Properties predicted by machine learning for known or invented materials (not first-principles results):

[ML-hybrid DFT (HSE06)] boron in #166, (10-14) surface plane, from the bulk band edges: ionization potential = 5.32 eV
[an ML model of the study of a defect (r2SCAN+rVV10, against HSE06's band edges)] fluoranil in #14, tellurium-for-fluorine substitution (remark: further charges may be stable): defect's formation energy in mid-gap, under the growth that favours it = 2.53 eV